Within ML-DFT (r2SCAN), amorphous SiO$_{2}$/HfO$_{2}$ with a mixed-oxide dipole layer (50% Ba, 50% Be) (remark: a learned potential made the glass; this method failed a lab check; the HfO2 is largely crystalline) is found to have a threshold shift of -0.830 V.
Within ML-DFT (r2SCAN), the (101) surface of Ta2Os (I4/mcm) is found to have a surface energy of 2.98 J/m2.